Formula & Theory & Remark & n-type barrier height [eV] \\
\hline
monoclinic ZnWO4(010) covered by AlB2-type YSi2(10-10) & ML-r2SCAN+rVV10 with HSE06 band edges & this method failed a lab check & 0.39 \\
tetragonal CuBSe2(110) covered by hexagonal WC(11-20) & ML-r2SCAN+rVV10 with HSE06 band edges & this method failed a lab check & 1.54 \\